Neural-network predictions for materials that may not exist (not first-principles results):

With ML-r2SCAN+rVV10, we obtain for SnS$_2$ monolayer/Au(100) an energy per unit area to separate the interface into unrelaxed slabs of 0.76 J/m2.

With ML-r2SCAN+rVV10 with HSE06 band edges, we obtain for MoSi$_2$(001) [I4/mmm] on top of BaSiO$_3$(001) [P2$_1$2$_1$2$_1$] (remark: this method failed a lab check) a Schottky barrier height for electrons of 1.60 eV.

Calculations on Fe$_3$As$_{15}$Ir$_2$ (space group No. 139) with ML-LDA yield an E$_{form}$ of -0.25 eV atom⁻¹.

With ML-r2SCAN+rVV10 with HSE06 band edges, we obtain for a Cr(110) coating on SnO$_2$(101) (rutile structure) a Schottky barrier height for electrons of -0.37 eV.

With ML-r2SCAN+U, we obtain for Ni$_3$PoO$_6$ (space group No. 146) a m$_e$* of 0.39 m0.

Calculations on YLuRh$_4$ (space group No. 216) with ML-r2SCAN, from the Fermi surface yield a directionally averaged Drude plasma energy of 3.98 eV.

Calculations on the (111) facet of Zr$_2$Cr$_3$Ir (space group No. 63) with ML-r²SCAN yield a surface energy γ of 2.28 J/m2.

Calculations on Rb$_5$Sr$_3$WSb$_3$O$_{16}$ (space group No. 1) with ML-HSE06 yield an estimated bandgap energy of 4.37 eV.

Calculations on Ra2Al2Si4Rh (space group P3m1) with ML-r²SCAN yield an estimated bandgap energy of 0.00 eV.

Calculations on a dilute solid solution of antimony in elemental gallium (space group No. 139) with ML-r²SCAN yield a solution energy relative to the elemental solute of 0.78 eV.

Calculations on a film of SrAu$_2$O$_4$(100) [I4$_1$/a] on SnO$_2$(110) [P4$_2$/mnm], fit 3 with ML-r2SCAN+rVV10 (remark: this method failed a lab check) yield a separation work of 1.82 J/m2.

With ML-r2SCAN+rVV10 with HSE06 band edges, we obtain for ZrO$_2$(100) [Pca2$_1$] covered by Ba$_2$ZrO$_4$(001) [I4/mmm] a valence band offset (film relative to the substrate) of 0.76 eV.

Calculations on the (10-10) facet of Mg$_2$NiO$_3$ (space group No. 164) with ML-r²SCAN yield a surface energy γ of 2.18 J/m2.

Calculations on RbHgF$_3$(110) [Pm-3m] covered by CdCl$_2$(0001) [R-3m] with ML-r2SCAN+rVV10 with HSE06 band edges yield a valence band offset (film relative to the substrate) of -1.88 eV.

Calculations on Ir(001) on Li2O(111) (antifluorite structure) with ML-r2SCAN+rVV10 (remark: this method failed a lab check) yield an ideal work of separation (W$_{sep}$) of 1.17 J/m2.

Calculations on a Ni(001) coating on AlN(11−20) (wurtzite structure) with ML-r2SCAN+rVV10 (remark: this method failed a lab check) yield an ideal work of separation (W$_{sep}$) of 2.53 J/m2.

With ML-r²SCAN, we obtain for Er$_2$Ta$_4$ZnAu (space group No. 139) a K$_0$ of 124 GPa.

With ML-r²SCAN, we obtain for CaScAsF$_2$ (space group No. 156) a K$_0$ of 79 GPa.

Calculations on the β-Ga$_{1.25}$Al$_{0.75}$O$_3$–β-AlGaO$_3$ heterointerface, strained to β-Al$_{1.5}$In$_{0.25}$Ga$_{0.25}$O$_3$ (010) with an ML model of a dielectric-dependent hybrid with spin–orbit coupling (remark: this method failed a lab check) yield a conduction band offset (second layer relative to the first layer) of 0.32 eV.

Calculations on the (111) facet of Rb$_2$HfI$_6$ (space group No. 225) (from the bulk band edges) with ML-HSE06 yield an ionization energy of 6.12 eV.

Calculations on TiSb$_2$(110) [I4/mcm] on top of Na$_3$PaF$_8$(001) [I4/mmm] with ML-r2SCAN+rVV10 with HSE06 band edges (remark: this method failed a lab check) yield a Schottky barrier height for electrons of 1.15 eV.

With ML-r²SCAN, we obtain for CuTi on amorphous HfO2 (remark: a learned potential made the glass; this method failed a lab check) an effective work function of 3.66 eV.

Calculations on TiAl3 on InAlP2(001) with ML-r²SCAN yield an interface energy per unit area of 0.71 J/m2.

Calculations on 54SiO$_2$·46TiO$_2$ glass with ML-HSE06 (remark: a learned potential made the glass) yield an estimated electronic band gap taking tail states into account of 4.52 eV.